Surrogate-model predictions

crystal; space group; system; functional; binding energy with the Fermi level at the conduction band's bottom [eV]
4H-SiC; P63mc; 1NN complex of F substituting for C with one K atom in an interstitial position; ML-predicted HSE06; 1.92